Surrogate-model predictions

Compound	Method	Remark	Work of separation W_sep [J/m^2]
I4/mmm TiAl3(112) on P63/mmc Li3As(0001)	ML-predicted r2SCAN+rVV10	this method failed a lab check: work of separation	0.94
film of orthorhombic YSi(010) on hexagonal Nb3Te4(10-10)	ML-predicted r2SCAN+rVV10	-	1.84
film of W(100) (Im-3m) on orthorhombic Cr3C2(101)	ML-predicted r2SCAN+rVV10	-	5.54
film of orthorhombic ZrGe(110) on cubic TmIn3(110)	ML-predicted r2SCAN+rVV10	-	1.96
film of cubic Co2FeAl(110) on cubic TbZn(110)	ML-predicted r2SCAN+rVV10	-	3.2
film of orthorhombic Bi2Al4O9(100) on cubic Rb2SnCl6(110)	ML-predicted r2SCAN+rVV10	-	0.17
film of Be(0001) on ZrO2(001) (baddeleyite type)	ML-predicted r2SCAN+rVV10	this method failed a lab check: a work of adhesion's change between two substrates	1.56
film of orthorhombic CsS(010) on trigonal Se(10-10)	ML-predicted r2SCAN+rVV10	-	0.32
film of cubic ScPt(110) on rhombohedral Ni3C(10-14)	ML-predicted r2SCAN+rVV10	-	3.68
Fm-3m Ag(110) on Fddd Ag2SO4(011)	ML-predicted r2SCAN+rVV10	this method failed a lab check: work of separation	1.42
film of cubic AlP(100) on hexagonal YCuO2(10-10)	ML-predicted r2SCAN+rVV10	-	1.36
film of orthorhombic LaCrO3(110) on tetragonal La2Pd2O5(110)	ML-predicted r2SCAN+rVV10	-	1.9